Using Ge2LaRh2 (I4/mmm)? Its ML-estimated c-axis lattice constant is 10.68 ångströms.